Machine-learning estimates, not calculations

## monoclinic ZrO2 (P21/c), substitutional Nb on the Zr sublattice beside an In atom occupying a Zr site
estimated HSE06 results
remark: shallow levels aren't counted
ε(0/-1) above the valence band maximum: 4.02 eV